Learned estimates of DFT results for known or invented materials

ML-DFT-r2SCAN run on Ni3In4Ca3O12 in I4/mmm, (101) surface finished: E_vac − E_VBM = 4.6 eV